Machine-learning estimates for real and hypothetical materials (not simulated directly).

Calculations on OsBeFe2 [P4/mmm] with ML-DFT (r2SCAN) yield a K0 of 204 GPa.

With ML-r2SCAN+U+rVV10, we obtain for Mn2NaAsO6 [R3] a K0 of 138 GPa.

With ML-DFT (r2SCAN), we obtain for Zr5Hg2Sb3H2 [P3m1] a K0 of 95 GPa.

With ML-DFT (r2SCAN), we obtain for NiHfGe [Pnma] a K0 of 172 GPa.

With ML-DFT (r2SCAN), we obtain for Sn4Pd3Th3 [I-43d] a K0 of 104 GPa.

With ML-DFT (r2SCAN), we obtain for Ag4Mg8Sr [I4/mmm] a K0 of 50 GPa.

With ML-DFT (r2SCAN), we obtain for Al3Pd2Sr [Cmcm] a K0 of 90 GPa.

With ML-DFT (r2SCAN), we obtain for V3CuSiNi3 [P-62m] a K0 of 193 GPa.